Output of a DFT surrogate for materials that may not exist (not first-principles results):

## trigonal SrCaCoF6 in P-31c
ML-r2SCAN+U results
mh*: 43 m_e

## orthorhombic H14C7NO3 in Imm2
ML-HSE06 results
predicted VBM–CBM gap: 5.93 eV